Estimates from a network trained on simulations for materials that may not exist:

ML-r2SCAN gives Ni₃Al₂Ge₄ (space group C2/m, No. 12) an average sound velocity of 3.3 km s⁻¹.
ML-r2SCAN+rVV10 predicts that Li₂Tc(OH)₆ (space group P6̄m2, No. 187) has an average sound velocity of 3.3 km s⁻¹.